Rough figures, taken from calculations and perturbed at random

{"formula": "wurtzite AlN", "case": "V_Al defect with Si on the Al sublattice as its nearest neighbour", "xc": "approximate HSE06", "transition level for +2/+1 relative to the VBM [eV]": 0.04}
{"formula": "fluorite CaF2", "case": "La on Ca's site next to a vacancy of F", "xc": "approximate HSE06", "remark": "La_Ca–v_F(+2) is lower with its parts further apart", "position of the +2/+1 level above the VBM [eV]": 6.36}
{"formula": "monoclinic HfO2", "case": "scandium at a hafnium site paired with tungsten substituting for hafnium", "xc": "approximate HSE06", "position of the -1/-2 level above the VBM [eV]": 5.23}
{"formula": "4H-SiC", "case": "Mg on Si's site", "xc": "approximate HSE06", "E(+1/0) − E_VBM [eV]": 0.1}